Neural-network predictions for materials that may not exist (not simulated directly)

Na2MgSiTe4 (space group No. 121) by ML-r2SCAN+rVV10 -> m_h 0.7 m_e
Zr (space group No. 194), dilute As impurity by ML-r2SCAN -> solution enthalpy referenced to the pure solute element -1.4 eV
Sc3BiO6 (space group No. 206) by ML-r2SCAN -> modulus of rigidity (G) 68 GPa
(101)-oriented KZn2O2 surface (space group No. 139) by ML-r2SCAN -> surface energy γ 0.4 J m-2
Fr4K2Tl2I9Cl3 (space group Pc), (010) surface by ML-r2SCAN+rVV10 -> ionization potential 6.0 eV
(112)-oriented Li2Zr5N7 surface (space group No. 139) by an ML model of the study of adsorption in HSE06+D4 (starting from r2SCAN+rVV10's structures) -> ΔE_ads(CO) at the HSE06-D4 level -1.5 eV
nickel containing dissolved silicon at 450 kelvin by ML-r2SCAN -> grain boundary segregation free energy -0.4 eV
Mn2O(BO3) (space group No. 14) by ML-r2SCAN+U -> K_0 135 GPa